Learned estimates of DFT results for known or invented materials:

Q: What does ML-r²SCAN give for monoclinic Ba4Cu7Te7AuCl7O22 (space group P21, #4) (300 K)?
A: The lattice thermal conductivity at a grain size of 100 nm is 0.79 W m⁻¹ K⁻¹.

Q: What does ML-r²SCAN give for a neutral vacant Cu site (Va_Cu) in monoclinic Cu2NiTe (space group C2/m, #12)?
A: The change in total supercell magnetisation on introducing a vacancy is -0.001 μB.